single-layer GaSe contacted by NiSi$_{2}$(110) by ML-r2SCAN+rVV10 with HSE06 band edges (remark: this method failed a lab check) → electron barrier 1.31 eV